Approximate values from a learned model for possibly hypothetical materials.

compound & functional & remark & electron barrier [eV] \\
\hline
Ag$_3$In contact to InGaAs$_2$ (001) & ML-r²SCAN with HSE06 band edges & this method failed a lab check & 0.05 \\
V$_2$Ga$_5$ contact to AlN (0001) & ML-r²SCAN with HSE06 band edges & this method failed a lab check & 2.79 \\
TaSi$_2$ contact to ZnO (10$\bar{1}$0) & ML-r²SCAN with HSE06 band edges & this method failed a lab check & -0.16 \\
Er$_5$Si$_3$ contact to Si (110), with segregated C & ML-r²SCAN with HSE06 band edges & this method failed a lab check; 4f levels left out & 0.36 \\